Estimated by a model fitted to DFT

At the ML-HSE06 level, an iron atom occupying a silicon site next to interstitial potassium in 4H-SiC shows a defect-pair binding energy for Fe_Si(-1) + K_i(+1) → Fe_Si–K_i(0) of 0.91 eV.
At the ML-predicted HSE06 level, Sc substituting for In paired with an interstitial Cl atom at nearest-neighbour distance in bixbyite In2O3 shows a complex binding energy for total charge +1 of 0.36 eV.
At the estimated HSE06 level, the O_S-Sc_W complex in bulk 2H-WS2 shows a binding energy (positive if they attract) (O_S(0) + Sc_W(-2) → O_S–Sc_W(-2)) of 0.54 eV.
According to surrogate HSE06, the C_Ga-Hf_Ga pair in zinc-blende GaAs (space group F-43m) has a binding energy of the complex formed via C_Ga(+1) + Hf_Ga(+1) → C_Ga–Hf_Ga(+2) of -0.1 eV.
At the ML-HSE06 level, the Ge_Zn-K_i complex in wurtzite ZnO (space group P63mc) shows a complex binding energy for total charge +3 of -0.9 eV.
At the estimated HSE06 level, a germanium atom occupying an aluminum site paired with interstitial manganese in corundum (Al2O3) shows a binding energy (positive if they attract) (between neutral defects) of 1.84 eV.
At the estimated HSE06 level, the nearest-neighbour pair of Ba at a site normally held by Si and the Y-on-Si substitution in beta-Si3N4 shows a binding energy (positive if they attract) (Ba_Si(-1) + Y_Si(-1) → Ba_Si–Y_Si(-2)) of 0.26 eV.
At the ML-estimated HSE06 level, Be at a site normally held by Hf immediately neighbouring Mn at an interstitial site in m-HfO2 shows a binding energy of the neutral pair of 6.13 eV.
At the ML-predicted HSE06 level, P on Ti's site next to interstitial F in tetragonal SrTiO3 shows an association energy for P_Ti(+1) + F_i(-1) → P_Ti–F_i(0) of 0.19 eV.
At the ML-HSE06 level, Ge on In's site next to N on O's site in InGaZnO4 (space group P2/m) (an ordered alloy) shows a binding energy (Fermi level at mid-gap) of 0.01 eV.
At the ML-predicted HSE06 level, Ca on Si's site next to Te on O's site in α-quartz SiO2 shows a binding energy of the pair in charge state +3 of 6.22 eV.
At the estimated HSE06 level, fluorine substituting for oxygen next to tin at a magnesium site in rock-salt MgO shows a binding energy of the pair in charge state +3 of -1.13 eV.
According to ML-HSE06, a single Ga atom replacing Si paired with one Cl atom in an interstitial position at nearest-neighbour distance in diamond cubic Si has an association energy for Ga_Si(-1) + Cl_i(+1) → Ga_Si–Cl_i(0) of 0.76 eV.
According to ML-predicted HSE06, the nearest-neighbour pair of one Ti atom in place of a host Zr atom and P substituting for Zr in monoclinic ZrO2 (space group P21/c) has a stabilization energy of the pair in P_Zr(+2) + Ti_Zr(+2) → P_Zr–Ti_Zr(+4) of 0.12 eV.
At the ML-estimated HSE06 level, a Ga_i interstitial next to an extra, interstitial Ga atom in beta-Ga2O3 (space group C2/m) shows a neutral complex dissociation energy of 0.69 eV.
At the surrogate HSE06 level, Ga at a site normally held by O and the As-on-Ge substitution side by side in rutile GeO2 shows a binding energy (positive if they attract) (As_Ge(+1) + Ga_O(+5) → As_Ge–Ga_O(+6)) of -1.32 eV.
According to ML-HSE06, substitutional Mo on the W sublattice paired with a Te atom occupying a Se site in 2H-WSe2 (space group P63/mmc) has a binding energy of the 0 complex of -0.1 eV.
According to ML-HSE06, a single Li atom replacing La next to the Al-on-La substitution in hexagonal La2O3 (space group P-3m1) has a binding energy (positive if they attract) (Al_La(0) + Li_La(0) → Al_La–Li_La(0)) of 0.52 eV.
According to estimated HSE06, the In_B substitutional defect as a nearest neighbour of the O_As substitutional defect in cubic BAs has a binding energy when E_F lies at the valence band's top of 1.32 eV.
At the estimated HSE06 level, a complex of As at a N site and substitutional Y on the B sublattice in h-BN (space group P63/mmc) shows a binding energy (attraction positive) for As_N(0) + Y_B(0) → As_N–Y_B(0) of 0.3 eV.
At the ML-HSE06 level, one Se atom in place of a host S atom and the Ba-on-Mo substitution on neighbouring sites in bulk 2H-MoS2 shows a binding energy in the neutral charge state of 0.2 eV.
According to surrogate HSE06, Ba on Ga's site next to interstitial Be in wurtzite GaN has a binding energy (attraction positive) for Ba_Ga(0) + Be_i(+2) → Ba_Ga–Be_i(+2) of 0.82 eV.
According to ML-predicted HSE06, the Na-on-Ga substitution directly beside the Zr_Ga substitutional defect in CuAu-I ordered InGaAs2 (space group P-4m2) (an ordered alloy) has a charge-neutral pair binding energy of 0.92 eV.
At the ML-predicted HSE06 level, the Nb_Al-Sc_Al complex in wurtzite AlN shows a fixed-charge binding energy for Nb_Al(+2) + Sc_Al(0) → Nb_Al–Sc_Al(+2) of 0.09 eV.